Estimated by a model fitted to DFT

Task: estimate the ML-r2SCAN+rVV10 result for P4/mmm TiAl(001) on Pm-3m ZrIr3(111).
Answer: work per unit area to separate the interface into two free surfaces 5.42 J m-2

Task: estimate the ML-r2SCAN+rVV10 result for W2C(101) [Pbcn] with a NbSe2(0001) [P63/mmc] overlayer.
Answer: work per unit area to separate the interface into two free surfaces 2.47 J m-2

Q: What does ML-r2SCAN+rVV10 give for Pm-3m Sc3InN(111) on Fm-3m DyH2(111)?
A: The work per unit area to separate the interface into two free surfaces is 2.04 J m-2.

Task: estimate the ML-r2SCAN+rVV10 result for BaSrTi2O6(110) [I4mm] [perovskite (100)] with a Ge(110) [Fd-3m] overlayer.
Answer: work per unit area to separate the interface into two free surfaces 0.79 J m-2

Q: What does ML-r2SCAN+rVV10 give for C2/m TaAs2(10-1) on Pm-3m YZn(111)?
A: The work per unit area to separate the interface into two free surfaces is 2.71 J m-2.

Task: estimate the ML-r2SCAN+rVV10 result for the WO2(100)–Sc(0001) interface (remark: this method has passed no lab check, and failed one on pairs that react).
Answer: reversible work per unit area to separate the interface into two free surfaces 3.31 J m-2

Q: What does ML-r2SCAN+rVV10 give for Cu6Sn5(100) [C2/c] with a Na(110) [Im-3m] overlayer?
A: The work per unit area to separate the interface into two free surfaces is 1.25 J m-2.

Q: What does ML-r2SCAN+rVV10 give for Si2N2O(110) [Cmc21] with an InNbO4(010) [P2/c] overlayer?
A: The work per unit area to separate the interface into two free surfaces is 2.79 J m-2.

Q: What does ML-r2SCAN+rVV10 give for KNdTe2(0001) [R-3m] with a Ge(111) [Fd-3m] overlayer?
A: The work per unit area to separate the interface into two free surfaces is 0.37 J m-2.

Q: What does ML-r2SCAN+rVV10 give for Pm-3m NiAl(111) on P4132 Nb3Al2C(110)?
A: The work per unit area to separate the interface into two free surfaces is 4 J m-2.

Q: What does ML-r2SCAN+rVV10 give for Fm-3m CaSe(100) on Ia-3 Mg3P2(100)?
A: The work per unit area to separate the interface into two free surfaces is 0.6 J m-2.

Q: What does ML-r2SCAN+rVV10 give for Cr3Si(110) [Pm-3n] with a LiZn(100) [Fd-3m] overlayer?
A: The work per unit area to separate the interface into two free surfaces is 3.27 J m-2.

Q: What does ML-r2SCAN+rVV10 give for Fm-3m Cu(100) on Fm-3m Co2FeSi(110)?
A: The work per unit area to separate the interface into two free surfaces is 3.33 J m-2.

Q: What does ML-r2SCAN+rVV10 give for LaSn3(110) [Pm-3m] with a HoTl(110) [Pm-3m] overlayer?
A: The work per unit area to separate the interface into two free surfaces is 1.8 J m-2.

Task: estimate the ML-r2SCAN+rVV10 result for Mo2GaC(10-12) [P63/mmc] with a TaB2(10-11) [P6/mmm] overlayer.
Answer: work per unit area to separate the interface into two free surfaces 2.7 J m-2

Q: What does ML-r2SCAN+rVV10 give for P63/mmc Zn(0001) on Fm-3m LaSb(100)?
A: The work per unit area to separate the interface into two free surfaces is 1.05 J m-2.

Task: estimate the ML-r2SCAN+rVV10 result for Co2MnSn(100) [Fm-3m] with a ZrTe(10-10) [P-6m2] overlayer.
Answer: work per unit area to separate the interface into two free surfaces 1.87 J m-2

Task: estimate the ML-r2SCAN+rVV10 result for Cu2HgGeS4(001) [I-42m] with a Ba3GeO(010) [Pnma] overlayer.
Answer: work per unit area to separate the interface into two free surfaces 1.04 J m-2

Q: What does ML-r2SCAN+rVV10 give for CuInS2(101) [I-42d] with a PrHg(100) [Pm-3m] overlayer (remark: this method failed a lab check: work of separation)?
A: The work per unit area to separate the interface into two free surfaces is 2.61 J m-2.

Task: estimate the ML-r2SCAN+rVV10 result for Au(001) on Pt-ended PtCoO2(0001) (delafossite structure) (remark: this method has passed no lab check, and failed one on pairs that react).
Answer: reversible work per unit area to separate the interface into two free surfaces 3.96 J m-2

Q: What does ML-r2SCAN+rVV10 give for the LaOBr(001)–TiN(001) interface (remark: this method failed a lab check: a work of adhesion's change between two substrates)?
A: The reversible work per unit area to separate the interface into two free surfaces is 0.43 J m-2.

Task: estimate the ML-r2SCAN+rVV10 result for K3P(0001) [P63/mmc] with a MoS2(0001) [P63/mmc] overlayer.
Answer: work per unit area to separate the interface into two free surfaces 0.51 J m-2

Q: What does ML-r2SCAN+rVV10 give for I4/mmm TiH2(101) on R-3c LaAlO3(10-11) (remark: this method failed a lab check: work of separation)?
A: The work per unit area to separate the interface into two free surfaces is 0.87 J m-2.

Task: estimate the ML-r2SCAN+rVV10 result for the YSi(111)–Nb(110) interface (remark: this method has passed no lab check, and failed one on pairs that react).
Answer: reversible work per unit area to separate the interface into two free surfaces 2.91 J m-2

Task: estimate the ML-r2SCAN+rVV10 result for WC(10-11) [P-6m2] with an Ag2F(01-11) [P-3m1] overlayer.
Answer: work per unit area to separate the interface into two free surfaces 2.61 J m-2

Q: What does ML-r2SCAN+rVV10 give for the BaF2(111)–Ti(0001) interface (remark: this method failed a lab check: a work of adhesion's change between two substrates)?
A: The reversible work per unit area to separate the interface into two free surfaces is 0.97 J m-2.

Q: What does ML-r2SCAN+rVV10 give for ZnCN2(110) [I-42d] with a Cu(111) [Fm-3m] overlayer (remark: this method failed a lab check: work of separation)?
A: The work per unit area to separate the interface into two free surfaces is 0.89 J m-2.

Task: estimate the ML-r2SCAN+rVV10 result for the TiAl-terminated Ti3AlC(001)–Co(0001) interface (remark: this method has passed no lab check, and failed one on pairs that react).
Answer: reversible work per unit area to separate the interface into two free surfaces 3.69 J m-2

Q: What does ML-r2SCAN+rVV10 give for Pbcn FeAl3Si2(001) on I41/amd WB(001)?
A: The work per unit area to separate the interface into two free surfaces is 3.2 J m-2.

Task: estimate the ML-r2SCAN+rVV10 result for Mg(0001) [P63/mmc] with a PdGe(111) [Pnma] overlayer.
Answer: work per unit area to separate the interface into two free surfaces 2.08 J m-2

Task: estimate the ML-r2SCAN+rVV10 result for YPtSb(110) [F-43m] with an OsAl2(001) [I4/mmm] overlayer.
Answer: work per unit area to separate the interface into two free surfaces 2.35 J m-2

Task: estimate the ML-r2SCAN+rVV10 result for PbO(100) [Pbcm] with a PtCoO2(01-12) [R-3m] overlayer (remark: this method failed a lab check: work of separation).
Answer: work per unit area to separate the interface into two free surfaces 0.64 J m-2